# Properties predicted by machine learning for known or invented materials (not calculations)

| crystal | space group | theory | K_0 [GPa] |
|---|---|---|---|
| Lu3Mn2RuSn3 | P1 | ML-r2SCAN+rVV10 | 89 |
| Ba3SSe2 | C2/c | ML-r2SCAN+rVV10 | 41.7 |
| GeSi7Ta4 | P6_222 | ML-PBEsol | 195 |
| Ag6Rh6Ti | Immm | ML-r2SCAN | 159 |
| Au6In12La8Y9 | Cm | ML-r2SCAN | 62 |
| AlB2O6Y | R-3 | ML-r2SCAN+U | 180 |
| Al3Ga3O12Sn2 | C2/c | ML-r2SCAN | 134 |
| Au3InPd2 | I4/mmm | ML-r2SCAN | 149 |
| Fe3Ge2MnTi2 | P-4m2 | ML-r2SCAN | 136 |
| GePo5Sc | P4/mmm | ML-LDA | 49.6 |
| C17H15N2O2 | Cc | ML-r2SCAN+rVV10 | 13.6 |
| Cu3Dy4Ge4Ni | P6_3mc | ML-r2SCAN | 100 |
| B8HfMn2Ti | P2/m | ML-r2SCAN | 234 |
| Ga3Ir2Ru | Cmmm | ML-r2SCAN | 242 |
| MgGa2GeN4 | I-42m | ML-r2SCAN | 180 |
| Ca4F10OSr2 | R-3m | ML-r2SCAN+rVV10 | 87 |
| Al3BaK2Si3 | P6_3/mcm | ML-r2SCAN | 38.2 |
| Sc2SbS5 | C2 | ML-r2SCAN+rVV10 | 42.7 |
| Co3Hf2Mn2Rh4Zn2 | R-3 | ML-r2SCAN | 175 |
| Bi4Fe3Hf11Mn3N15 | R3m | ML-r2SCAN | 140 |
| Cu3PSr | I4mm | ML-r2SCAN | 82 |
| BaPd2Ge | Cmcm | ML-r2SCAN | 67 |
| Ag2AsTb2 | Cmme | ML-r2SCAN | 78 |
| F16MnTiZn4 | R3m | ML-r2SCAN+U | 69 |